According to ML-HSE, Rb₂SrSn₂Te₄ (C2/m) has a predicted band-gap energy of 1.04 eV.

According to ML-r²SCAN, an amorphous SiO₂/HfO₂ gate stack with TbO_x dipole layer (remark: a learned potential made the glass; this method failed a lab check; the HfO2 is largely crystalline) has a Vt shift of -0.410 V.